ML-r2SCAN+rVV10 with HSE06 band edges predicts that cubic CaSe(100) with a hexagonal Ti(0001) overlayer (remark: this method failed a lab check) has an electron barrier of 0.14 eV.
ML-r2SCAN+rVV10 with HSE06 band edges predicts that cubic CaO(100) with a cubic Ir(111) overlayer, lattice match 2 (remark: this method failed a lab check) has an electron barrier of 3.06 eV.
ML-r2SCAN+rVV10 with HSE06 band edges gives monoclinic ZrO₂(110) with a hexagonal Be(101̄0) overlayer (remark: this method failed a lab check) an electron barrier of 1.06 eV.
ML-r2SCAN+rVV10 with HSE06 band edges predicts that orthorhombic MgGeN₂(010) with a cubic Fe(111) overlayer, lattice match 2 (remark: this method failed a lab check) has an electron barrier of 1.75 eV.